Estimates for ideal, clean interfaces

| crystal | functional | remark | work of interfacial separation [J m-2] |
|---|---|---|---|
| IrO2 (100) deposited on Ti (0001) | surrogate r2SCAN+rVV10 | - | 7.53 |
| PdGe (111) deposited on GaSe (0001) (P63/mmc) | surrogate r2SCAN+rVV10 | this method failed a lab check: work of separation | 0.65 |
| R-3m PtCoO2(11-20) on F-43m CdTe(100) | surrogate r2SCAN+rVV10 | this method failed a lab check: work of separation | 1.16 |
| hexagonal Co (0001) deposited on Mo2N (101) | surrogate r2SCAN+rVV10 | - | 4.48 |
| Ge (110) deposited on SrHfO3 (001) | surrogate r2SCAN+rVV10 | - | 1.41 |
| SrPd2 (110) deposited on NiS (02-21) | surrogate r2SCAN+rVV10 | - | 2.13 |
| Ti5Se4 (100) deposited on Sr3SiO (100) | surrogate r2SCAN+rVV10 | this method failed a lab check: work of separation | 0.65 |
| YZn (110) deposited on AlF3 (10-14) | surrogate r2SCAN+rVV10 | this method failed a lab check: work of separation | 1.69 |
| ZnF2 (100) deposited on CuAlS2 (101) | surrogate r2SCAN+rVV10 | - | 1.28 |
| Co2FeAl (110) deposited on AlAs (110) | surrogate r2SCAN+rVV10 | this method failed a lab check: work of separation | 2.26 |
| MgMoN2 (0001) deposited on CuRhO2 (11-20) | surrogate r2SCAN+rVV10 | - | 2.69 |
| Pm-3m TmTl(110) on C2/c LiTa3O8(110) | surrogate r2SCAN+rVV10 | this method failed a lab check: work of separation | 1.85 |
| Im-3m Nb(100) on P-62m Pd2Si(0001) | surrogate r2SCAN+rVV10 | - | 4.24 |
| Pm-3m Fe4N(111) on Pm-3m TbHg(111) | surrogate r2SCAN+rVV10 | - | 3.5 |
| Ta2Se (001) deposited on InSb (100) | surrogate r2SCAN+rVV10 | this method failed a lab check: work of separation | 0.4 |
| Mg (10-10) deposited on Nb4N5 (100) | surrogate r2SCAN+rVV10 | - | 2 |